Output of a DFT surrogate for materials that may not exist (not first-principles results)

Ta2Zn4Cd2O11 in P-1; ML-r2SCAN, quasi-harmonic to first order; mean linear thermal expansion coefficient at 300 K from r2SCAN 4.7 ppm/°C
zircon-type HfSiO₄, Co interstitial defect (Coᵢ); an ML model of the study of a defect (r2SCAN, against HSE06's band edges) (remark: further charges may be stable); ΔE_f of the defect at midgap under optimal growth conditions for its formation 3.65 eV